Surrogate-model predictions

Compound & Functional & Remark & Work of separation [J/m²] \\
\hline
RuSi(110) [P213] with a TbMg(110) [Pm-3m] overlayer & estimated r2SCAN+rVV10 & this method failed a lab check: work of separation & 3.2 \\
WSe2(0001) [P63/mmc] with a Zr3Te(101) [I-4] overlayer & estimated r2SCAN+rVV10 & this method failed a lab check: work of separation & 0.83 \\
P4/mmm MnPt(110) on C2/c LaNbO4(010) & estimated r2SCAN+rVV10 & this method failed a lab check: work of separation & 1.27 \\
I41md NbP(001) on F-43m CuI(110) & estimated r2SCAN+rVV10 & this method failed a lab check: work of separation & 1.86 \\
Co(111) [Fm-3m] with an AlB2(0001) [P6/mmm] overlayer & estimated r2SCAN+rVV10 & - & 4.38 \\
Ni(111)/rock salt-type TaN(110) interface & estimated r2SCAN+rVV10 & this method has passed no lab check, and failed one on pairs that react & 3.95 \\
GeTe(100) [Fm-3m] with a LaRh(010) [Cmcm] overlayer & estimated r2SCAN+rVV10 & this method failed a lab check: work of separation & 1.82 \\
Zr2Se(100) [Pnnm] with a Pt2Si(101) [I4/mmm] overlayer & estimated r2SCAN+rVV10 & - & 2.09 \\
CdSiAs2(101) [I-42d] with a V2GaC(10-10) [P63/mmc] overlayer & estimated r2SCAN+rVV10 & this method failed a lab check: work of separation & 1.33 \\
CuPd(110)/corundum-type In2O3(11−20) interface & estimated r2SCAN+rVV10 & this method failed a lab check: a work of adhesion's change between two substrates & 1.51 \\
P-62m Pd2Si(11-21) on I-42d AgGaTe2(110) & estimated r2SCAN+rVV10 & this method failed a lab check: work of separation & 1.11 \\
Fe(100) [Im-3m] with a Ti3AlN(100) [Pm-3m] overlayer & estimated r2SCAN+rVV10 & - & 5.44 \\
AgGaTe2(110) [I-42d] with a TiB2(10-12) [P6/mmm] overlayer & estimated r2SCAN+rVV10 & this method failed a lab check: work of separation & 1.96 \\
Ga2Te5(101) [I4/m] with a NdGaO3(001) [Pnma] overlayer & estimated r2SCAN+rVV10 & - & 0.97 \\
Zr3Al3C5(0001) [P63/mmc] with an In(110) [I4/mmm] overlayer & estimated r2SCAN+rVV10 & - & 1.67 \\
AlF3(01-12) [R-3c] with a LiPb(01-12) [R-3m] overlayer & estimated r2SCAN+rVV10 & this method failed a lab check: work of separation & 0.68 \\